{"compound": "Ba5MgSc3Ag2Ge7", "space_group": "Cmcm, orthorhombic", "method": "ML-DFT (r2SCAN)", "Debye temp. (from avg. phonon frequency) [K]": 239}
{"compound": "C13H10Cl2N2O", "space_group": "C2/c, monoclinic", "method": "ML-r2SCAN+rVV10", "Debye temp. (from avg. phonon frequency) [K]": 2063}
{"compound": "AgBeP", "space_group": "P4/nmm", "method": "ML-DFT (r2SCAN)", "Debye temp. (from avg. phonon frequency) [K]": 504}
{"compound": "CaSnN2", "space_group": "P21/c, monoclinic", "method": "ML-DFT (r2SCAN)", "Debye temp. (from avg. phonon frequency) [K]": 635}
{"compound": "GeAs2Pd5", "space_group": "P63/mcm", "method": "ML-DFT (r2SCAN)", "Debye temp. (from avg. phonon frequency) [K]": 247}
{"compound": "Li2NiF4", "space_group": "P4122", "method": "ML-r2SCAN+U+rVV10", "Debye temp. (from avg. phonon frequency) [K]": 611}
{"compound": "Mn", "space_group": "P63/mmc, hexagonal", "method": "ML-DFT (r2SCAN)", "Debye temp. (from avg. phonon frequency) [K]": 333}
{"compound": "Ge2As2S7", "space_group": "Pna21, orthorhombic", "method": "ML-DFT (r2SCAN)", "Debye temp. (from avg. phonon frequency) [K]": 417}
{"compound": "Ba3Na2CuAg3S6", "space_group": "P4mm, tetragonal", "method": "ML-r2SCAN+rVV10", "Debye temp. (from avg. phonon frequency) [K]": 270}
{"compound": "YCuIn5", "space_group": "P4/mmm", "method": "ML-DFT (r2SCAN)", "Debye temp. (from avg. phonon frequency) [K]": 199}
{"compound": "MnZrSb2O8", "space_group": "P-6m2", "method": "ML-r2SCAN+U", "Debye temp. (from avg. phonon frequency) [K]": 716}
{"compound": "K3Tl3Ru4Br18", "space_group": "Pmmm, orthorhombic", "method": "ML-r2SCAN+rVV10", "Debye temp. (from avg. phonon frequency) [K]": 221}
{"compound": "Mg2Ta2O7", "space_group": "C2/m, monoclinic", "method": "ML-DFT (r2SCAN)", "Debye temp. (from avg. phonon frequency) [K]": 724}
{"compound": "CsMnI3", "space_group": "P3121", "method": "ML-r2SCAN+rVV10", "Debye temp. (from avg. phonon frequency) [K]": 147}
{"compound": "MnSb2O5", "space_group": "Pnma", "method": "ML-r2SCAN+U", "Debye temp. (from avg. phonon frequency) [K]": 619}
{"compound": "MgZn3S4", "space_group": "P-43m", "method": "ML-r2SCAN+rVV10", "Debye temp. (from avg. phonon frequency) [K]": 427}